# Predictions of a model fitted to DFT (not simulated directly)

Task: estimate the ML-r2SCAN result for a Ti4NbC4N(021) slab (C2/m).
Answer: surface energy γ 1.72 J/m²